# Machine-learning estimates (not first-principles results)

We ran ML-r²SCAN on the (Ge_Ba + Ba_Ge) defect complex in dibarium germanate (#14) (charge: 0) and found that its energy to exchange two nearby atoms is 6.30 eV. When Va(Na) in Na4ZnAs2 (#166) (in the growth limit that most favours this defect) is calculated with ML-r²SCAN+rVV10 with HSE06 band edges (remark: further charges may be stable), the formation energy with Fermi level in mid gap is 1.04 eV.